Formula  Space group  Case  Theory  Remark  Result
Sr8In2Al  Immm  -  ML-DFT (r2SCAN)  -  formation energy -0.3 eV atom⁻¹
MnCo7Te8S8  P2_13  -  ML-DFT (r2SCAN)  -  modulus of rigidity 49 GPa
Cs2Ag2GeO4  P-1  (101) surface, from the bulk band edges  ML-DFT (r2SCAN)  -  E_vac − E_VBM 3.7 eV
Cd3BeSe4  I-42m  substitutional Mn impurity at the Be site, optimal growth conditions for forming the defect  ML-r²SCAN with HSE06 band edges  further charges may be stable  formation energy with the Fermi level at midgap -0.2 eV
ScNiSi  Pnma  -  ML-DFT (r2SCAN)  -  electrical resistivity at 300 K 34 μΩ cm
Cu2CdSnS4  I-42m  -  ML-DFT (r2SCAN)  -  valence-band hole effective mass 0.9 m_e
Li8Cl7F  P31m  -  ML-r²SCAN0  without LO-TO splitting  maximum zone-center phonon frequency (no LO-TO splitting) 530 1/cm
In3P2  I4/mcm  -  ML-r²SCAN+rVV10  -  predicted band gap 0.0 eV
monolayer MoSSe (Se side down) on Ti3C2Cl2  -  -  ML-r²SCAN+rVV10  -  unrelaxed interfacial cleavage energy 0.3 J/m²
Er5Si3/silicon(001) Schottky contact, with S segregated at the interface  -  -  ML-r²SCAN with HSE06 band edges  this method failed a lab check; 4f levels left out  Schottky barrier height for electrons 0.2 eV
Ti12Ta6Pb5C12Sb4  P-62m  (10-10) slab  ML-DFT (r2SCAN)  -  workfunction 4.1 eV
sodium(110) (Im-3m)/aluminum fluoride (10-11) (R-3c) interface  -  -  ML-r²SCAN+rVV10 with HSE06 band edges  this method failed a lab check  Schottky barrier height for electrons 2.0 eV
PtSb/gallium antimonide (001) Schottky contact  -  -  ML-r²SCAN with HSE06 band edges  this method failed a lab check  Schottky barrier height for electrons 0.4 eV
niobium diboride (0001) (P6/mmm) on top of potassium sulfate (001) (Pnma)  -  -  ML-r²SCAN+rVV10  this method failed a lab check  work of separation W_sep 0.3 J/m²
Au2Hf2O5  C2  -  ML-DFT (r2SCAN)  -  modulus of rigidity 47 GPa
YLu16As3O32  P2_13  -  ML-DFT (r2SCAN)  -  electronic contribution to the dielectric constant from r2SCAN 4.0
TcW2Fe9  R-3m  -  ML-DFT (r2SCAN)  -  intraband plasma frequency 2.8 eV
ScAl8Bi7Te24  C2/c  -  ML-r²SCAN+rVV10  -  valence-band hole effective mass 1.3 m_e
Ba0.5Pb0.5Hf0.25Ti0.75O3/PbTi0.75Sn0.25O3 interface (substrate: KNbO3(001))  -  -  an ML model of a dielectric-dependent hybrid + SOC  this method failed a lab check  conduction band offset ΔEc (positive if lower in Ba0.5Pb0.5Hf0.25Ti0.75O3) 0.1 eV
iridium(001) coating on yttrium fluoride (001) (β-YF3 type)  -  -  ML-r²SCAN+rVV10 with HSE06 band edges  -  Schottky barrier height for electrons 5.0 eV
rhenium trioxide/germanium(111) Schottky contact  -  -  ML-r²SCAN with HSE06 band edges  this method failed a lab check  Schottky barrier height for electrons 0.5 eV
amorphous Si47Al41Ta12 oxide  -  -  ML-DFT (r2SCAN)  a learned potential made the glass  predicted bandgap energy with band tails included 4.0 eV
SiP2S7  P6_3/m  (0001) slab, from the bulk band edges  ML-DFT (r2SCAN)  -  E_vac − E_VBM 6.4 eV
AlMgSiTiOx glass (Al:Mg:Si:Ti = 72:13:8:7)  -  -  ML-DFT (r2SCAN)  a learned potential made the glass  per-atom formation energy -3.1 eV atom⁻¹